BaGd3AlGe4 (No. 44) was studied in ML-HSE06, where its estimated electronic band gap equals 0.00 eV.
ZrZnGe6PN9 (P-1) was studied in ML-HSE06, where its estimated electronic band gap equals 2.80 eV.
Within ML-HSE06, Al3Ga3As2Se6 (No. 2) is found to have an estimated electronic band gap of 1.88 eV.
Within ML-HSE06+D3, Tl3Zn3In4Ag3S12 (No. 20) is found to have an estimated electronic band gap of 2.02 eV.
Mg19SbCN9S2 (No. 194) was studied in ML-evGW0, where its estimated electronic band gap equals 2.14 eV.
Within ML-HSE06, Ba12Be17O29 (No. 216) is found to have an estimated electronic band gap of 4.78 eV.
Ca5Sb2As (No. 62) was studied in ML-HSE06, where its estimated electronic band gap equals 0.64 eV.
Within ML-HSE06, CuP4N7 (No. 31) is found to have an estimated electronic band gap of 4.44 eV.
Within ML-HSE06, C11H10N2O6 (No. 2) is found to have an estimated electronic band gap of 3.30 eV.
Within ML-HSE06, TiZnAuO4 (Imma) is found to have an estimated electronic band gap of 0.91 eV.
Ca2TaMoO6 (No. 14) was studied in ML-HSE06, where its estimated electronic band gap equals 2.34 eV.
Within ML-HSE06, LiTl2PaS4 (No. 10) is found to have an estimated electronic band gap of 1.69 eV.
Within ML-HSE06, Tl2PbNiO6 (C2) is found to have an estimated electronic band gap of 0.49 eV.
WRuO4 (C2/m) was studied in ML-HSE06, where its estimated electronic band gap equals 0.76 eV.
Within ML-HSE06, TiSbSe4 (No. 12) is found to have an estimated electronic band gap of 0.00 eV.
Within ML-HSE06, Cu3GeIn4Te8 (No. 1) is found to have an estimated electronic band gap of 0.00 eV.
Cs4Th2HgS7 (No. 156) was studied in ML-DD-RSH-CAM with spin-orbit coupling, where its estimated electronic band gap equals 3.34 eV.
Rb2CaZnSb2 (No. 72) was studied in ML-HSE06, where its estimated electronic band gap equals 1.55 eV.
Cs2HfTe3 (No. 15) was studied in ML-HSE06, where its estimated electronic band gap equals 1.74 eV.
Within ML-DD-RSH-CAM with spin-orbit coupling, Mg2Al6Zn9S20 (No. 2) is found to have an estimated electronic band gap of 4.65 eV.
CaAlZn4Sb4As3 (No. 129) was studied in ML-HSE06, where its estimated electronic band gap equals 0.11 eV.
Cs3MnO4 (No. 62) was studied in ML-HSE06, where its estimated electronic band gap equals 3.65 eV.
NbWS3I (No. 156) was studied in ML-HSE06+D3, where its estimated electronic band gap equals 0.87 eV.
Within ML-HSE06, CoNbF6 (No. 15) is found to have an estimated electronic band gap of 2.23 eV.
SnZnGa2Ti3BN8 (No. 7) was studied in ML-DD-RSH-CAM with spin-orbit coupling, where its estimated electronic band gap equals 1.34 eV.
AsTeBr (P3m1) was studied in ML-HSE06, where its estimated electronic band gap equals 1.54 eV.
SrZnPF (No. 129) was studied in ML-DD-RSH-CAM with spin-orbit coupling, where its estimated electronic band gap equals 2.02 eV.
Within ML-HSE06, nickel carbodiimide (NiCN2) (No. 63) is found to have an estimated electronic band gap of 1.90 eV.
(SeF6)(F2) (No. 12) was studied in ML-HSE06, where its estimated electronic band gap equals 5.31 eV.
RbTl3O5 (No. 62) was studied in an ML model of an optimally tuned hybrid with spin-orbit coupling, where its estimated electronic band gap equals 1.46 eV.
Within ML-HSE06, AlInGaBS5 (Cm) is found to have an estimated electronic band gap of 2.61 eV.
Fr3NbF8 (No. 111) was studied in ML-HSE06, where its estimated electronic band gap equals 5.68 eV.